According to ML-r2SCAN, Sc4AgZn in P4/mmm, tetragonal has an estimated electronic band gap of 0.00 eV.